Estimated by a model fitted to DFT

We ran estimated r2SCAN+rVV10 on Hf(0001) on Sn-ended Ti2SnC(0001) (211 MAX structure) (remark: this method has passed no lab check, and failed one on pairs that react) and found that its work of interfacial separation per unit area is 3.43 J m⁻².
We ran estimated r2SCAN+rVV10 on an As$_2$Te$_3$(100) (C2/m)/RbF(100) (Fm-3m) stack and found that its interface separation energy is 0.16 J m⁻².
When an Ir$_3$Si$_4$(100) (Pnma)/FeNi(100) (P4/mmm) stack is calculated with estimated r2SCAN+rVV10, the interface separation energy is 4.2 J m⁻².
When a WC(10-10) (P-6m2)/RuO$_2$(100) (P4$_2$/mnm) stack is calculated with estimated r2SCAN+rVV10, the interface separation energy is 2.54 J m⁻².
When a WC(10-11) (P-6m2)/As(0001) (R-3m) stack is calculated with estimated r2SCAN+rVV10, the interface separation energy is 2.14 J m⁻².
When a TiO$_2$(112) (I4$_1$/amd)/NaTmS$_2$(10-14) (R-3m) stack is calculated with estimated r2SCAN+rVV10, the interface separation energy is 0.86 J m⁻².
When Ccce AuSn4(001) on Fm-3m Au(100) is calculated with estimated r2SCAN+rVV10, the interface separation energy is 1.75 J m⁻².
We ran estimated r2SCAN+rVV10 on a SrMg(111) (Pm-3m)/Ba$_5$Ta$_4$O$_{15}$(0001) (P-3m1) stack (remark: this method failed a lab check: work of separation) and found that its interface separation energy is 1.74 J m⁻².
We ran estimated r2SCAN+rVV10 on Fm-3m TbTe(100) on Pnma TiSi(210) and found that its interface separation energy is 1.18 J m⁻².
When Pnma NiGe(001) on Pnma Nb2C(201) is calculated with estimated r2SCAN+rVV10, the interface separation energy is 3.68 J m⁻².
We ran estimated r2SCAN+rVV10 on an YbSi$_2$(10-11) (P6/mmm)/ScF$_3$(110) (Pm-3m) stack (remark: this method failed a lab check: work of separation) and found that its interface separation energy is 1.01 J m⁻².
We ran estimated r2SCAN+rVV10 on an Ir(110) (Fm-3m)/PrScO$_3$(101) (Pnma) stack (remark: this method failed a lab check: work of separation) and found that its interface separation energy is 2.43 J m⁻².
We ran estimated r2SCAN+rVV10 on a SrO(100) (Fm-3m)/NaLuS$_2$(10-14) (R-3m) stack and found that its interface separation energy is 0.61 J m⁻².
When a BaSnO$_3$(100) (Pm-3m)/BaS$_3$(100) (P-42$_1$m) stack is calculated with estimated r2SCAN+rVV10, the interface separation energy is 1.08 J m⁻².
We ran estimated r2SCAN+rVV10 on P63/mmc Re(0001) on I-42d CuInSe2(110) (remark: this method failed a lab check: work of separation) and found that its interface separation energy is 2.04 J m⁻².
We ran estimated r2SCAN+rVV10 on I4/mmm Th2N2Te(103) on Pm-3m CsBr(110) and found that its interface separation energy is 0.34 J m⁻².
We ran estimated r2SCAN+rVV10 on a Cu(100) (Fm-3m)/MoC(10-10) (P-6m2) stack and found that its interface separation energy is 3.61 J m⁻².
We ran estimated r2SCAN+rVV10 on a PdGa(110) (P2$_1$3)/As$_2$S$_3$(010) (P2$_1$/c) stack (remark: this method failed a lab check: work of separation) and found that its interface separation energy is 0.77 J m⁻².
We ran estimated r2SCAN+rVV10 on Pm-3m NbRh3(100) on Fm-3m LaS(100) and found that its interface separation energy is 2.55 J m⁻².
When Pnma SnSe(100) on F-43m ZnTe(110) is calculated with estimated r2SCAN+rVV10, the interface separation energy is 0.26 J m⁻².
When a Mg$_3$NF$_3$(100) (Pm-3m)/AgAlS$_2$(101) (I-42d) stack is calculated with estimated r2SCAN+rVV10, the interface separation energy is 0.82 J m⁻².
We ran estimated r2SCAN+rVV10 on a FeAl$_3$Si$_2$(110) (Pbcn)/Al$_2$O$_3$(0001) (R-3c) stack (remark: this method failed a lab check: work of separation) and found that its interface separation energy is 1.75 J m⁻².
When a Nb$_4$O$_5$(201) (P4$_2$/nmc)/Ni(111) (Fm-3m) stack is calculated with estimated r2SCAN+rVV10, the interface separation energy is 2.64 J m⁻².
We ran estimated r2SCAN+rVV10 on a HfTe$_3$(001) (P2$_1$/m)/ZrMo$_2$O$_8$(001) (C2/c) stack (remark: this method failed a lab check: work of separation) and found that its interface separation energy is 0.36 J m⁻².
When a ScSe(100) (Fm-3m)/HfTe$_5$(010) (Cmcm) stack is calculated with estimated r2SCAN+rVV10, the interface separation energy is 0.62 J m⁻².
When the Cr(110)–litharge-type SnO(001) interface is calculated with estimated r2SCAN+rVV10 (remark: this method failed a lab check: a work of adhesion's change between two substrates), the work of interfacial separation per unit area is 1.62 J m⁻².
We ran estimated r2SCAN+rVV10 on a TaSi$_2$(10-10) (P6$_4$22)/LiPb(10-11) (R-3m) stack and found that its interface separation energy is 1.87 J m⁻².
When a Ti$_3$SiC$_2$(0001) (P6$_3$/mmc)/ThIr$_5$(0001) (P6/mmm) stack is calculated with estimated r2SCAN+rVV10, the interface separation energy is 6.44 J m⁻².
When Ibam SiS2(110) on F-43m CuBr(110) is calculated with estimated r2SCAN+rVV10, the interface separation energy is 0.21 J m⁻².
We ran estimated r2SCAN+rVV10 on an Y$_2$C(0001) (R-3m)/WTe$_2$(001) (Pmn2$_1$) stack and found that its interface separation energy is 2.05 J m⁻².
We ran estimated r2SCAN+rVV10 on P63/mmc Ti3SiC2(0001) on P-6m2 MoP(10-10) and found that its interface separation energy is 4.61 J m⁻².
We ran estimated r2SCAN+rVV10 on the Ca(001)–SiO$_2$(101) (α-cristobalite type) interface (remark: this method failed a lab check: a work of adhesion's change between two substrates) and found that its work of interfacial separation per unit area is 0.56 J m⁻².